Estimated by a model fitted to DFT

[ML-r2SCAN+rVV10] Mn3Ga(001) on top of HfH2(112): work of separation = 2.8 J m⁻²
[ML-r2SCAN+rVV10] Pm-3m SrTl(100) on Fm-3m ThN(100): work of separation = 1.4 J m⁻²
[ML-r2SCAN+rVV10] TiGa3(101) on top of SrMg2N2(0001) (remark: this method failed a lab check: work of separation): work of separation = 1.2 J m⁻²
[ML-r2SCAN+rVV10] Li(111) on top of Nb(110): work of separation = 1.8 J m⁻²
[ML-r2SCAN+rVV10] Fm-3m HfC(100) on Pbca ZnAs(010) (remark: this method failed a lab check: work of separation): work of separation = 1.2 J m⁻²
[ML-r2SCAN+rVV10] P21/c Pt5Se4(001) on P42/mnm MgF2(110) (remark: this method failed a lab check: work of separation): work of separation = 0.4 J m⁻²
[ML-r2SCAN+rVV10] PtSn(10-11) on top of Pd(110): work of separation = 3.4 J m⁻²
[ML-r2SCAN+rVV10] Fm-3m Cs2PtCl6(110) on P-3m1 Mg3Nb6O11(11-20): work of separation = 1.5 J m⁻²
[ML-r2SCAN+rVV10] P4/mmm BaNb4O6(001) on P4/nmm BiOF(001) (remark: this method failed a lab check: work of separation): work of separation = 0.9 J m⁻²
[ML-r2SCAN+rVV10] ScTe(10-11) on top of hexagonal NbN(10-10): work of separation = 2.2 J m⁻²
[ML-r2SCAN+rVV10] Ni5Ge3(100) on top of MgPd(110): work of separation = 2.7 J m⁻²
[ML-r2SCAN+rVV10] TiB(001) on top of Ba2ZnAs2(010) (remark: this method failed a lab check: work of separation): work of separation = 1.6 J m⁻²